formula, symmetry, system, theory, result
RbZnAs, P63/mmc, -, ML-r²SCAN+rVV10, "isotopically pure average lattice thermal conductivity at 300 K (r2SCAN, BTE) 4.0 W/m-K"
Cd₄Te₃Se, R3m, T/K = 300, ML-r²SCAN+rVV10, isotopically pure lattice thermal conductivity 3.4 W/m-K
AcYGeI₂, P-1, temperature: 300, ML-r²SCAN+D4, "isotopically pure average lattice thermal conductivity at 300 K (r2SCAN, BTE) 1.82 W/m-K"
CaMg(PO₄)F, C2/c, -, ML-r2SCAN meta-GGA, "isotopically pure average lattice thermal conductivity at 300 K (r2SCAN, BTE) 2.06 W/m-K"
Mn₂SiSe₄ olivine, -, -, ML-r2SCAN meta-GGA, "isotopically pure average lattice thermal conductivity at 300 K (r2SCAN, BTE) 1.74 W/m-K"
NiGaAlO₄, P2₁, T/K = 300, ML-r²SCAN+U, isotopically pure lattice thermal conductivity 19.7 W/m-K
RbPrCdSe3, Cmcm, temperature: 300, ML-r²SCAN+rVV10, "isotopically pure average lattice thermal conductivity at 300 K (r2SCAN, BTE) 1.04 W/m-K"
WSeS (tungsten sulfide selenide), Pnma, -, ML-r²SCAN+rVV10, "isotopically pure average lattice thermal conductivity at 300 K (r2SCAN, BTE) 48 W/m-K"
Na₈SnP₄, Fd-3m, -, ML-r2SCAN meta-GGA, "isotopically pure average lattice thermal conductivity at 300 K (r2SCAN, BTE) 1.46 W/m-K"
Rb₃Pd₃WF₁₉, P3m1, T/K = 300, ML-r²SCAN+U, isotopically pure lattice thermal conductivity 0.57 W/m-K
CuInP4, F222, at 300 K, ML-r2SCAN meta-GGA, isotopically pure lattice thermal conductivity 4.6 W/m-K
GeAsTe, Pnna, temperature: 300, ML-r²SCAN+rVV10, "isotopically pure average lattice thermal conductivity at 300 K (r2SCAN, BTE) 2.27 W/m-K"
K₅NbO₅, C2/c, T/K = 300, ML-r2SCAN meta-GGA, isotopically pure lattice thermal conductivity 1.20 W/m-K
La₂(N₃)NF₂, Imma, T/K = 300, ML-r2SCAN meta-GGA, isotopically pure lattice thermal conductivity 3.13 W/m-K
RbCr3S3, P63/m, at 300 K, ML-r²SCAN+rVV10, isotopically pure lattice thermal conductivity 3.6 W/m-K
Mn₃Co₂CuI₂Br₁₀, P-1, T/K = 300, ML-r²SCAN+U+rVV10, isotopically pure lattice thermal conductivity 0.82 W/m-K